Estimates for ideal, clean interfaces

At the surrogate r²SCAN+rVV10 level, a film of TmTl(111) (Pm-3m) on InSe(0001) (R3m) (remark: this method failed a lab check: work of separation) shows a work of separation of 1.4 J/m².

According to surrogate r²SCAN+rVV10, a film of BiAlO3(11-20) (R3c) on ZnGeP2(110) (I-42d) has a work of separation of 1.6 J/m².

At the surrogate r²SCAN+rVV10 level, a film of Ru(0001) (P6_3/mmc) on Nb4N5(001) (I4/m) shows a work of separation of 2.9 J/m².

At the surrogate r²SCAN+rVV10 level, Pm-3m Fe4N(100) on Ibam Ti6Ge5(010) shows a work of separation of 4.3 J/m².

At the surrogate r²SCAN+rVV10 level, the Tl(0001)/RuO2(110) (rutile structure) interface (remark: this method has passed no lab check, and failed one on pairs that react) shows a work of separation of 1.4 J/m².

At the surrogate r²SCAN+rVV10 level, a film of BaCu2O2(001) (I4_1/amd) on SrS2(001) (I4/mcm) shows a work of separation of 1.3 J/m².

According to surrogate r²SCAN+rVV10, a film of Rh2P(100) (Fm-3m) on ZrPtGe(001) (Pnma) has a work of separation of 4.3 J/m².

At the surrogate r²SCAN+rVV10 level, a film of SrMg(100) (Pm-3m) on Fe4N(100) (Pm-3m) shows a work of separation of 2.5 J/m².

According to surrogate r²SCAN+rVV10, Cu(001) on TaN-ended TaN(10−11) (tungsten carbide structure) (remark: this method has passed no lab check, and failed one on pairs that react) has a work of separation of 2.8 J/m².

According to surrogate r²SCAN+rVV10, a film of TmIn3(100) (Pm-3m) on TaTe4(110) (P4/mcc) has a work of separation of 1.2 J/m².

According to surrogate r²SCAN+rVV10, P-421c Pd4Se(001) on Fm-3m Th(100) has a work of separation of 4.7 J/m².

At the surrogate r²SCAN+rVV10 level, F-43m YPtSb(110) on Pnma Ca3AsN(100) shows a work of separation of 1.4 J/m².

According to surrogate r²SCAN+rVV10, a film of Y3Ge4(001) (Cmcm) on SrHg(110) (Pm-3m) has a work of separation of 1.4 J/m².

According to surrogate r²SCAN+rVV10, Fm-3m TiC(100) on Fm-3m Rh(110) has a work of separation of 3.4 J/m².

According to surrogate r²SCAN+rVV10, Pm-3m Ti3InN(100) on Pm-3m ThRh3(111) has a work of separation of 3.7 J/m².

According to surrogate r²SCAN+rVV10, a film of Pt2Ge(10-10) (P-62m) on Zr5Te6(11-20) (P-3m1) has a work of separation of 2.6 J/m².